RbZn4Si2GeP7 (P4/mmm) / ML-r2SCAN / hole mass: 0.58 m_e